Surrogate-model predictions

We ran ML-estimated HSE06 hybrid DFT on a defect pair of a Lu dopant on a Hf site and a B dopant on a Hf site in baddeleyite-type hafnium oxide (remark: shallow levels aren't counted) and found that its (+/0) defect level above the top of the valence band is 0.56 eV.